Estimated by a model fitted to DFT

ML-r2SCAN+rVV10 predicts that Fm-3m Al(111) on R-3m RbTmS2(10-14) (remark: this method failed a lab check: work of separation) has a work of separation of 0.79 J m-2.

ML-r2SCAN+rVV10 gives a CrB4(101)/SrRuO3(010) junction a work of separation of 3.21 J m-2.

ML-r2SCAN+rVV10 predicts that Fm-3m TiN(100) on P63/mmc Dy(10-11) has a work of separation of 2.26 J m-2.

ML-r2SCAN+rVV10 predicts that P63/mmc Ta3AlC2(0001) on I4/mcm TlSe(100) (remark: this method failed a lab check: work of separation) has a work of separation of 2.43 J m-2.

ML-r2SCAN+rVV10 gives a BiNbO4(010)/ZnCr2O4(111) junction a work of separation of 1.25 J m-2.

ML-r2SCAN+rVV10 predicts that a Xe(110)/CdGeAs2(100) junction has a work of separation of 0.16 J m-2.

ML-r2SCAN+rVV10 predicts that a LuPd(110)/CuS(0001) junction has a work of separation of 2.74 J m-2.

ML-r2SCAN+rVV10 predicts that a TbHg(110)/cubic C(110) junction (remark: this method failed a lab check: work of separation) has a work of separation of 3.61 J m-2.